Surrogate-model predictions

| compound | symmetry | case | functional | result |
|---|---|---|---|---|
| α-Al2O3 | - | C substituting for O next to a Sr atom occupying an Al site | estimated HSE06 | binding energy for C_O(+4) + Sr_Al(-1) → C_O–Sr_Al(+3) 3.81 eV |
| monoclinic HfO2 | P21/c | nearest-neighbour configuration of an extra Ni atom between lattice sites and the O vacancy | ML-HSE06 | binding energy (positive if they attract) (Fermi level at the conduction band's bottom) 1.33 eV |